Estimates, from a fitted model

For each compound: ML-estimated Debye temperature [kelvin]; ML-estimated atomic volume [Å³]; ML-estimated point of fusion [kelvins]; ML-estimated bulk modulus [GPa]; ML-estimated formation enthalpy [eV/atom]
Ce2SmP2 [P4/nmm] | 246 26.2 2108 66 -1.4
YRe2 | 262 18.63 2670 209 -0.19
KMnBO3 | 432 13.25 1351 71 -2.4
TaHfCo2 | 316 14.94 1954 192 -0.39
ClLaO4 | 316 14.99 990 59 -1.6
K0.9Tl0.1Mn2S2 | 241 22.7 1368 32.1 -1.1
TlHg2Br3 | 102 31.4 522 17.7 -0.63
Co0.7Al0.3 | 452 11.68 1534 164 -0.30
YbCu3B2 | 350 12.04 1445 139 -0.26
NaOs2O6 | 352 12.41 1446 160 -1.2
Li2Pt3Si | 271 13.68 1474 160 -0.72
NdB3.92O0.08 [P4/mbm] | 722 10.68 2933 177 -0.59
Ag0.85Cu0.15 [Fm-3m] | 238 16.30 1164 108 0.02
Ga0.95In0.05Se0.963 | 210 24.6 1199 33.3 -0.8
Ag2O2Zn | 215 13.83 1135 102 -0.75
CoCu5 | 352 11.72 1159 147 0.06
BaCa2As2 | 247 32.5 1764 35.5 -1.3
LaPt0.2Si1.8 | 364 21.6 1779 93 -0.8
LaFePO0.91F0.09 [P4/nmm] | 359 16.80 1817 98 -2.1
CaRu4P12 | 584 15.18 1652 172 -0.63
K2Mo3As3 | 204 23.4 1370 38.6 -0.38
Ag5Sr2O6 | 258 15.10 1203 87 -1.0
CaMgPt | 244 21.8 1358 68 -0.77
SiMn2 | 554 11.91 1528 153 -0.33